# A fitted model's guesses for known or invented materials (not first-principles results)

Bi2TaTe (C2/m) by ML-r2SCAN meta-GGA → solar absorptance of an opaque sample 44.4 %
Hg2InZn2KCl2 (P4mm) by ML-r2SCAN meta-GGA → solar absorptance of an opaque sample 53.6 %
In6Pd4Ca (P-6m2) by ML-r2SCAN meta-GGA → solar absorptance of an opaque sample 27.1 %
SrCa6Li2 (C2/m) by ML-r2SCAN meta-GGA → solar absorptance of an opaque sample 21.2 %